# Machine-learning estimates for known or invented materials (not simulated directly)

* W3Ir2N (tungsten iridium nitride) (P4132, cubic), neutral iridium vacancy, in the iridium-rich limit: ML-r2SCAN formation energy E_f 2.5 eV
* Nb2GaC (P63/mmc), (10-10) surface: an ML model of the study of adsorption in HSE06 (starting from r2SCAN+rVV10's structures) ΔE_S* (HSE06) -2.3 eV
* Pt2ScB (platinum scandium boride) (I4/mmm, tetragonal), (321)-oriented surface: ML-RPBE RPBE adsorption energy of O -1.4 eV
* amorphous Si9Se4Te87: an ML model of a learned potential ρ 5.4 g/cc
* CaCu2Ge2 (calcium copper germanide) (I4/mmm, tetragonal), (103)-oriented surface: ML-r2SCAN γ_surf 0.9 J/m2
* Mo (100)/single-layer MoSi2N4 junction: ML-r2SCAN+rVV10 work per unit area to rigidly separate the interface 1.1 J/m2
* Ge in Ni at 650 K: ML-r2SCAN free energy of grain boundary segregation -0.4 eV
* bilayer LuOCl: ML-r2SCAN+rVV10 (remark: this method failed a lab check) interlayer separation energy 0.29 J/m2
* Ce4SiNiGe7Ru7 (C222): ML-r2SCAN ΔEf -0.7 eV per atom
* intermetallic Ti2Pd2Zn3(001) surface (C2/m, monoclinic): an ML model of the study of adsorption in HSE06+D4 (starting from r2SCAN's structures) N adsorption energy (HSE06+D4) -1.0 eV
* amorphous Ga71Y29 oxide: an ML model of a learned potential ρ 4.5 g/cc
* Mo2CoAs3 (molybdenum cobalt arsenide) (P63/mmc, hexagonal): ML-r2SCAN shear modulus μ 107 GPa
* LiGaTe2 (I4/mcm), (110) surface: an ML model of the study of adsorption in HSE06+D4 (starting from r2SCAN's structures) H adsorption energy (HSE06+D4) 1.0 eV
* Mo2LuYS2O15 (C2/c, monoclinic): ML-r2SCAN+U effective hole mass 13 m0
* 63HfO2–21.9Al2O3–15.1La2O3 glass (mol%): ML-r2SCAN+rVV10 (remark: a learned potential made the glass) Young's modulus of elasticity 124 GPa
* HgRb2SbBr6(211) surface (Fm-3m, cubic): ML-r2SCAN work function 4.7 eV
* La3Bi13Ti12O48 (lanthanum bismuth titanium oxide) (P1, triclinic): ML-r2SCAN static relative permittivity 80
* As33Ge10B12Te45 glass: ML-r2SCAN+rVV10 (remark: a learned potential made the glass) energy of formation from the elements 0.1 eV per atom
* Ba0.5Sr0.5ZrO3/PbSnO3 heterojunction, coherently strained to (001)-oriented SrHf0.75Ti0.25O3: an ML model of a dielectric-dependent hybrid + SOC (remark: this method failed a lab check) valence band offset (first layer relative to the second layer) -1.0 eV
* tetragonal TiAl3 (112) with a B2 ThTe (100) overlayer, lattice match 2: ML-r2SCAN+rVV10 (remark: this method failed a lab check) work of interfacial separation 3.0 J/m2
* Hf6ZrSc3Pt (Pmm2): ML-PBEsol shear modulus μ 47 GPa
* Al(Ta) alloy at 450 K: ML-r2SCAN free energy of grain boundary segregation -0.3 eV
* Sc2PSe (I41/amd, tetragonal): ML-r2SCAN ΔEf -1.8 eV per atom
* RhNi5AlTh2Ho2 (Pmmn, orthorhombic): ML-r2SCAN bulk modulus B0 110 GPa
* P63mc BeO(0001)B on P63/mmc TlInS2(0001): ML-r2SCAN+rVV10 with HSE06 band edges valence band offset (film relative to the substrate) -3.8 eV
* AgMg (110) on brookite-structured TiO2 (110): ML-r2SCAN+rVV10 (remark: this method failed a lab check) work of separation (WoS) 1.3 J/m2
* amorphous Al51Te25Se24: ML-r2SCAN+rVV10 (remark: a learned potential made the glass) ρ 4.0 g/cc
* TbInO3 (terbium indium oxide) (Pnma, orthorhombic): ML-r2SCAN+U effective hole mass 1.7 m0
* Mn3Ge4Pd (C2/m): ML-r2SCAN predicted band gap 0.0 eV
* Tl3Ti8S12 (P2/m), (001) surface: ML-r2SCAN H adsorption energy (r2SCAN) 0.5 eV
* cubic Ge (110) with a cubic TiN (100) overlayer: ML-r2SCAN+rVV10 (remark: this method failed a lab check) work of interfacial separation 1.2 J/m2
* Ti3Fe2Rh2O12 (titanium iron rhodium oxide) (Pbcn, orthorhombic): ML-HSE06 predicted band gap 2.6 eV